# Predictions of a model fitted to DFT for known or invented materials (not calculations)

Ti6TaBi [Amm2] by ML-r2SCAN => longitudinal sound speed 4.60 km/s
Na2Ca3Mg15Cd10 [No. 4] by ML-r2SCAN => longitudinal sound speed 4.26 km/s
Sr2FePd3As4 [No. 115] by ML-r2SCAN => longitudinal sound speed 4.25 km/s
Rb2As4S7 [No. 111] by ML-r2SCAN+rVV10 => longitudinal sound speed 3.00 km/s
ScCuGa [No. 62] by ML-r2SCAN => longitudinal sound speed 5.53 km/s
Ti6RhNi5 [No. 71] by ML-r2SCAN => longitudinal sound speed 5.82 km/s
LaAlGaTePd9 [No. 189] by ML-r2SCAN => longitudinal sound speed 4.33 km/s
Ni2InFe [No. 25] by ML-r2SCAN => longitudinal sound speed 4.93 km/s
La6Co4Ag3Sb24Rh2 [No. 5] by ML-r2SCAN => longitudinal sound speed 4.05 km/s
AgTe2Se3 [No. 164] by ML-r2SCAN => longitudinal sound speed 3.09 km/s
Y6ZrMnFeS14 [No. 143] by ML-r2SCAN => longitudinal sound speed 5.33 km/s
YAgOTe [P4/nmm] by ML-r2SCAN => longitudinal sound speed 4.27 km/s
Ni2InGe [No. 25] by ML-r2SCAN => longitudinal sound speed 4.93 km/s
LaPt4Y [No. 65] by ML-r2SCAN => longitudinal sound speed 3.93 km/s
H33C25S3N5O11 [P-1] by ML-r2SCAN => longitudinal sound speed 4.00 km/s
InSc4N3 [No. 194] by ML-r2SCAN => longitudinal sound speed 7.68 km/s
NiTi2O2(PO4)2 [No. 14] by ML-r2SCAN+U => longitudinal sound speed 7.48 km/s
BaCu(PO4)F [No. 19] by ML-r2SCAN => longitudinal sound speed 5.19 km/s
Ce3ErC4 [No. 12] by ML-r2SCAN => longitudinal sound speed 4.21 km/s
AgCd(NO2)3 [R3] by ML-r2SCAN => longitudinal sound speed 3.99 km/s
Zr2Cr9In [No. 123] by ML-r2SCAN => longitudinal sound speed 5.06 km/s
Pd8GaTe2 [No. 12] by ML-r2SCAN => longitudinal sound speed 3.90 km/s
Sr2LaBiSe4 [No. 10] by ML-r2SCAN+rVV10 => longitudinal sound speed 3.87 km/s
BaNa(BF4)F2 [No. 1] by ML-r2SCAN => longitudinal sound speed 3.98 km/s